A fitted model's guesses (not calculations)

Nb2MoO8 (space group #1), P dopant on an O site, in the growth that favours it most by ML-r2SCAN with HSE06 band edges (remark: further charges may be stable) → formation energy with Fermi level in mid gap 2.69 eV
Sr2Bi2O2Se3 (space group C2/m), F on O's site, in the growth that favours it most by ML-r2SCAN with HSE06 band edges (remark: further charges may be stable) → formation energy with Fermi level in mid gap 0.65 eV
TaI2Cl2 (space group Immm), interstitial F by an ML model of the study of a defect (r2SCAN+rVV10, against HSE06's band edges) (remark: further charges may be stable) → defect's formation energy in mid-gap, under the growth that favours it 1.34 eV
Na5Nd4Si4O16F (space group #82), Al dopant on a Si site, in the growth that favours it most by ML-r2SCAN with HSE06 band edges (remark: further charges may be stable) → formation energy with Fermi level in mid gap 0.12 eV